These calculated values have been blurred a little, so none is exact

wurtzite AlN, Be_Al-Y_Al pair; approximate HSE06; ε(0/-1) above the valence band maximum: 1.25 eV